Surrogate-model predictions

β-Si3N4, Ge on Si's site next to Sc on Si's site / ML-estimated HSE06 (remark: shallow levels aren't counted) / transition level above valence band (-1/-3) 5.05 eV
alpha-Al2O3, nearest-neighbor pair of interstitial chlorine and substitutional tellurium on the oxygen sublattice / ML-HSE06 / defect-pair binding energy for Te_O(+2) + Cl_i(+1) → Te_O–Cl_i(+3) 0.46 eV
ceria (CeO2) (Fm-3m), boron at a cerium site paired with a N_O substitution / ML-estimated HSE06 (remark: shallow levels aren't counted) / +2/-2 thermodynamic level (from VBM) 2.16 eV
Si, vanadium interstitial neighboring a substitutional tin dopant / estimated HSE06 / E_bind (Sn_{Si}⁰ + vanadiumᵢ⁺ ⇌ (Sn_{Si}–vanadiumᵢ)⁺, energy released on pairing) 0.17 eV
germanium, C interstitial paired with an extra, interstitial C atom / ML-HSE06 / binding energy for all-neutral constituents 2.57 eV
cuprite Cu2O, Na on Cu's site next to interstitial Fe / ML-estimated HSE06 / charge-conserving binding energy for Na_Cu(0) + Fe_i(+1) → Na_Cu–Fe_i(+1) 0.21 eV
hexagonal BN, Ge_B-Cl_i complex / ML-predicted HSE06 (remark: shallow levels aren't counted) / location of ε(+2/0) above the valence band edge 1.76 eV
4H-SiC, Au_Si-O_i pair / ML-HSE06 / charge-neutral pair binding energy 1.16 eV
bixbyite In2O3, Mo-on-In substitution next to substitutional C on the In site / ML-predicted HSE06 / fixed-charge binding energy for C_In(+1) + Mo_In(+2) → C_In–Mo_In(+3) 0.34 eV
tetragonal SrTiO3, Be_Ti-Fe_Ti complex / surrogate HSE06 / binding energy with the Fermi level at mid-gap -0.12 eV
GaN (P63mc), Te_N-V_N pair carrying total charge 0, wurtzite / ML-predicted r2SCAN / migration barrier 4.65 eV
wurtzite ZnO, Ga occupying one Zn site in the first coordination shell of C at a site normally held by Zn / estimated HSE06 / binding energy when E_F lies at the conduction band's bottom 0.28 eV
rhombohedral LaAlO3 (R-3c), Mg on the La sublattice adjacent to Ge on the Al sublattice / estimated HSE06 (remark: shallow levels aren't counted) / +1/0 charge-state transition energy above the VBM 0.25 eV
hexagonal La2O3, Cd_La-Ti_La complex / ML-HSE06 / pair binding energy at total charge -2 0.15 eV
hafnon (HfSiO4), W occupying one Si site immediately neighbouring an empty O lattice site / surrogate HSE06 (remark: shallow levels aren't counted) / transition level above valence band (-2/-3) 6.48 eV
β-Ga2O3, interstitial Hf atom, q = +2 / ML-estimated HSE06 / diffusion barrier 1.94 eV